# Neural-network predictions for real and hypothetical materials (not first-principles results)

[ML-r2SCAN] a-SiO2 with a CdRu metal gate (remark: a learned potential made the glass; this method failed a lab check): WF_eff = 3.8 eV
[ML-r2SCAN] a-ZrO2 with a crystalline MoPd metal gate (remark: a learned potential made the glass; this method failed a lab check): WF_eff = 4.3 eV
[ML-r2SCAN] a-HfSiO4 with a Re3Fe metal gate (remark: a learned potential made the glass; this method failed a lab check): WF_eff = 4.4 eV
[ML-r2SCAN] Ir3Zr on amorphous ZrO2 with 7 O/nm² between them (remark: a learned potential made the glass; this method failed a lab check): WF_eff = 4.9 eV
[ML-r2SCAN] a-SiO2 with a Ni3Cr metal gate (remark: a learned potential made the glass; this method failed a lab check): WF_eff = 4.3 eV
[ML-r2SCAN] a-ZrO2 with a crystalline Ir3Zr metal gate, with 2 O/nm² at the interface (remark: a learned potential made the glass; this method failed a lab check): WF_eff = 4.4 eV
[ML-r2SCAN] crystalline PtZn on amorphous Al2O3 with 2 O/nm² between them (remark: a learned potential made the glass; this method failed a lab check): WF_eff = 5.3 eV
[ML-r2SCAN] a-HfO2 with a largely disordered IrPb metal gate, with 2 O/nm² at the interface (remark: a learned potential made the glass; this method failed a lab check): WF_eff = 4.7 eV
[ML-r2SCAN] a-HfO2 with a crystalline Ag3MoC4 metal gate, with 4.5 O/nm² at the interface (remark: a learned potential made the glass; this method failed a lab check): WF_eff = 4.5 eV
[ML-r2SCAN] NbOs on amorphous HfO2 (remark: a learned potential made the glass; this method failed a lab check): WF_eff = 3.9 eV
[ML-r2SCAN] crystalline WZrN2 on amorphous SiO2 (remark: a learned potential made the glass; this method failed a lab check): WF_eff = 4.4 eV
[ML-r2SCAN] a-Al2O3 with a PdTi metal gate, with 4.5 O/nm² at the interface (remark: a learned potential made the glass; this method failed a lab check): WF_eff = 4.3 eV